Machine-learning estimates, not calculations

## bixbyite Y2O3, Y substituting for O paired with one Zr atom in place of a host Y atom at nearest-neighbour distance
ML-HSE06 results
remark: shallow levels aren't counted
+4/+2 level relative to the VBM: 2.94 eV

## monoclinic HfO2 (space group P21/c), Na_Hf-W_Hf complex
surrogate HSE06 results
remark: shallow levels aren't counted
+1/-1 ionization level above the VBM: 1.13 eV

## diamond, Fe on interstitial sites, q = 0
ML-predicted HSE06 results
activation energy for migration: 1.21 eV

## wurtzite ZnO, one C atom in an interstitial position adjacent to the C_i defect
ML-HSE06 results
remark: shallow levels aren't counted
(+2/+1) level measured from the valence band maximum: 1.41 eV

## α-quartz SiO2, single Li interstitial and Be occupying one Si site side by side
estimated HSE06 results
defect-pair binding energy for Be_Si(0) + Li_i(+1) → Be_Si–Li_i(+1): 0.65 eV

## rutile GeO2, Hf_Ge-Mn_i complex
estimated HSE06 results
binding energy (positive if they attract) (Hf_Ge(0) + Mn_i(0) → Hf_Ge–Mn_i(0)): 0.26 eV

## 4H-SiC (space group P63mc), Ca on C's site next to N on Si's site
ML-estimated HSE06 results
binding energy (positive if they attract) (Ca_C(-1) + N_Si(0) → Ca_C–N_Si(-1)): 3.72 eV

## diamond cubic Si (space group Fd-3m), interstitial vanadium (V, which isn't a vacancy) next to interstitial vanadium (V, which isn't a vacancy)
ML-estimated HSE06 results
remark: shallow levels aren't counted
transition level below conduction band (+1/0): 0.41 eV